Machine-learning estimates for materials that may not exist (not simulated directly)

When a N atom occupying a S lattice site in Tb3CuSnS7 (terbium copper tin sulfide) in P63, no. 173 is calculated with ML-DD-RSH-CAM (remark: further charges may be stable; 4f levels left out), the transition level above valence band (0/-1) is 1.4 eV.
We ran ML-r2SCAN+rVV10 with HSE06 band edges on the Al vacancy in AgAlSTe in Cc, no. 9 (remark: further charges may be stable) and found that its transition level above valence band (0/-1) is 0.7 eV.